Estimates, from a fitted model

ML-estimated volume per atom [Å^3]:
Ca4Ho0.85Eu0.15B3O10: 12.45
Ca9.7Ce0.3Si3Pt7: 23.4
Rb5FeH6PCF: 19.88
Li3HoBeC3O10: 10.61
SrNaInN2: 15.82
YCrS2O: 16.13
Ba4Mn2CrO9: 15.32
K4MgSb2: 42.6
La2CuSbO5: 14.88
Na2V3Re2Te3F30: 15.46
RbClC2N2: 22.5
Yb2Zn2SiO7: 11.79
K4B9Sb9: 23.6
Cs2Cd3S4: 28.8
Ba0.9Sr0.1LiF3: 12.90
H7C6Se3Cl3F: 14.82
Eu3Si2As4: 25.3
La2C3O9 (No. 199): 12.78
Na3BaMg3AlF14: 12.26
GaFeF6: 12.21
Na3HoB2O6: 11.89
SbC2S3NF8: 17.03
EuGeRh3: 16.54
BaAg2P2O7: 14.23
Rb8SrGa3O4: 31.2
W0.95Ti0.05: 15.76
Ho(KO)3 (No. 176): 20.1
Te4Ta3ClO15: 15.55
BaFe2B2O7: 12.00
HoH5AsNO7: 10.63
Sr0.87Ca0.13RuO3: 12.07
H7Ru6BrClO: 11.27